Approximate values from a learned model for real and hypothetical materials (not calculations).

[ML-r²SCAN] ScZnSn (P-62m): transverse elastic wave velocity v_t = 2.53 km/s
[ML-r²SCAN] Cr3Zn2K5 (P-42m): transverse elastic wave velocity v_t = 1.68 km/s
[ML-r2SCAN+rVV10] La6As3PAu2 (C2/m): transverse elastic wave velocity v_t = 2.03 km/s
[ML-r²SCAN] SrFeSi2MoPt3 (C2/m): transverse elastic wave velocity v_t = 2.38 km/s
[ML-r²SCAN] CrGaMg (Pnma): transverse elastic wave velocity v_t = 3.03 km/s
[ML-r²SCAN] Ta2CuLi2O7 (P-1): transverse elastic wave velocity v_t = 2.88 km/s
[ML-r²SCAN] CuCo2Gd7 (P6_3mc): transverse elastic wave velocity v_t = 1.48 km/s
[ML-r²SCAN] Ba2Pt7InP3 (I-4m2): transverse elastic wave velocity v_t = 1.78 km/s
[ML-r²SCAN] SnAg11Ga3Mg4Ba24 (Amm2): transverse elastic wave velocity v_t = 1.34 km/s
[ML-r²SCAN] Ir2Sc2Ni (P-3m1): transverse elastic wave velocity v_t = 2.31 km/s
[ML-r2SCAN+U] ZnHfS3O12 (R-3c): transverse elastic wave velocity v_t = 2.82 km/s
[ML-r²SCAN] Si4C2S (Cmcm): transverse elastic wave velocity v_t = 5.24 km/s
[ML-r²SCAN] ZrS2O8 (R3): transverse elastic wave velocity v_t = 2.93 km/s
[ML-r2SCAN+rVV10] KIClO3F (P2_1/c): transverse elastic wave velocity v_t = 1.60 km/s
[ML-r²SCAN] MnNbC2 (R-3m): transverse elastic wave velocity v_t = 4.97 km/s
[ML-r²SCAN] GaV2Y8 (C2/m): transverse elastic wave velocity v_t = 2.21 km/s
[ML-r²SCAN] SbIrPt10 (P1): transverse elastic wave velocity v_t = 1.65 km/s
[ML-r²SCAN] PdBaGe2Si (I4mm): transverse elastic wave velocity v_t = 2.51 km/s
[ML-r²SCAN] SrZn5O6 (C2/m): transverse elastic wave velocity v_t = 2.82 km/s
[ML-r²SCAN] AuNi3Sn2Sb4 (P-4m2): transverse elastic wave velocity v_t = 1.74 km/s
[ML-r²SCAN] YNiCo2 (I-4m2): transverse elastic wave velocity v_t = 2.32 km/s
[ML-r²SCAN] K2LaIn2 (P4/mbm): transverse elastic wave velocity v_t = 1.64 km/s
[ML-r²SCAN] Pt6O (C2/c): transverse elastic wave velocity v_t = 1.46 km/s
[ML-r²SCAN] Ag2Zn4Ga (C2/m): transverse elastic wave velocity v_t = 1.99 km/s
[ML-r²SCAN] Ag2MgLaSi2 (P-3m1): transverse elastic wave velocity v_t = 2.67 km/s
[ML-r2SCAN+rVV10] HgNaN (P4/nmm): transverse elastic wave velocity v_t = 1.58 km/s
[ML-r²SCAN] HoNb3Al8Si9W3 (P-3): transverse elastic wave velocity v_t = 4.21 km/s
[ML-r²SCAN] Pt5SmSi (P4/mmm): transverse elastic wave velocity v_t = 2.09 km/s
[ML-r²SCAN] Zn2Co2ErC (P4/mmm): transverse elastic wave velocity v_t = 3.12 km/s
[ML-r²SCAN] ZnRu6As (P4/mmm): transverse elastic wave velocity v_t = 3.07 km/s
[ML-r²SCAN] LaMg2O2(PO4) (Pnma): transverse elastic wave velocity v_t = 3.57 km/s
[ML-r²SCAN] Nb5P6 (P63/mcm): transverse elastic wave velocity v_t = 3.99 km/s